Estimated by a model fitted to DFT

With ML-hybrid DFT (HSE06), we obtain for a nearest-neighbor H<sub>i</sub>–Be<sub>i</sub> pair in bixbyite In<sub>2</sub>O<sub>3</sub> a binding energy (positive if they attract) (Be_i(+2) + H_i(+1) + 2 e⁻ → Be_i–H_i(+1)) of -0.23 eV. With ML-estimated hybrid DFT (HSE06), we obtain for a nearest-neighbor Sr<sub>Zr</sub>–As<sub>O</sub> pair in monoclinic ZrO<sub>2</sub> a binding energy (positive if they attract) (As_O(+5) + Sr_Zr(-2) → As_O–Sr_Zr(+3)) of 2.84 eV.